Approximate values from a learned model for possibly hypothetical materials (not first-principles results).

Calculations on calcium cobalt zinc boride (CaCoZnB₂) (I-4m2, tetragonal) with ML-r2SCAN yield a lowest unscreened intraband plasma energy over electric-field directions of 3.0 eV.